ML-r²SCAN predicts that MgAl2As2Te [Cmc21] has a largest frequency gap in the phonon band structure of 41 cm⁻¹.
ML-r2SCAN+rVV10 predicts that hexagonal ZnIn2S4 [P63mc] has a largest frequency gap in the phonon band structure of 19 cm⁻¹.
ML-r2SCAN+U predicts that Co3MnO4 [Pmn21] has a largest frequency gap in the phonon band structure of 44 cm⁻¹.
ML-r²SCAN predicts that BaSr2Ge2O7 [Imm2] has a largest frequency gap in the phonon band structure of 36 cm⁻¹.